- amorphous As<sub>13</sub>Ge<sub>14</sub>Se<sub>73</sub>: ML-DFT-r2SCAN (remark: a learned potential made the glass) static k value 9
- amorphous Ge<sub>27</sub>As<sub>16</sub>Se<sub>57</sub>: ML-DFT-r2SCAN (remark: a learned potential made the glass) static k value 10
- amorphous 41B<sub>2</sub>O<sub>3</sub>-34Ta<sub>2</sub>O<sub>5</sub>-25Al<sub>2</sub>O<sub>3</sub> (mol%): ML-DFT-r2SCAN (remark: a learned potential made the glass) static k value 9
- amorphous 66TeO<sub>2</sub>·34ZrO<sub>2</sub>: ML-DFT-r2SCAN (remark: a learned potential made the glass) static k value 19
- amorphous Si60Ca40 oxynitride with 9% N: ML-DFT-r2SCAN (remark: a learned potential made the glass) static k value 8
- amorphous Ge<sub>33</sub>S<sub>44</sub>Te<sub>23</sub>: ML-DFT-r2SCAN (remark: a learned potential made the glass) static k value 11
- amorphous 65SnO<sub>2</sub>-29ZrO<sub>2</sub>-6ZnO (mol%): ML-DFT-r2SCAN (remark: a learned potential made the glass) static k value 16
- amorphous 80SiO<sub>2</sub>-11HfO<sub>2</sub>-9WO<sub>3</sub> (mol%): ML-DFT-r2SCAN (remark: a learned potential made the glass) static k value 5.0
- amorphous Hf59Ti27Zr14 oxide: ML-DFT-r2SCAN (remark: a learned potential made the glass) static k value 22
- amorphous 37Y<sub>2</sub>O<sub>3</sub>-63TiO<sub>2</sub> (mol%): ML-DFT-r2SCAN (remark: a learned potential made the glass) static k value 23
- amorphous 49.3Ta<sub>2</sub>O<sub>5</sub>-50.7TiO<sub>2</sub> (mol%): ML-DFT-r2SCAN (remark: a learned potential made the glass) static k value 22
- amorphous 38.9B<sub>2</sub>O<sub>3</sub>-41.3HfO<sub>2</sub>-19.8Y<sub>2</sub>O<sub>3</sub> (mol%): ML-DFT-r2SCAN (remark: a learned potential made the glass) static k value 12
- amorphous Ta49Ga21Si15Hf15 oxide: ML-DFT-r2SCAN (remark: a learned potential made the glass) static k value 13
- amorphous 50.9Y<sub>2</sub>O<sub>3</sub>-37.7Nb<sub>2</sub>O<sub>5</sub>-11.3SiO<sub>2</sub> (mol%): ML-DFT-r2SCAN (remark: a learned potential made the glass) static k value 20
- amorphous B79Hf17Ba4 oxide: ML-DFT-r2SCAN (remark: a learned potential made the glass) static k value 6.1
- amorphous 40.9Bi<sub>2</sub>O<sub>3</sub>-42.5SiO<sub>2</sub>-16.5Al<sub>2</sub>O<sub>3</sub> (mol%): ML-DFT-r2SCAN (remark: a learned potential made the glass) static k value 15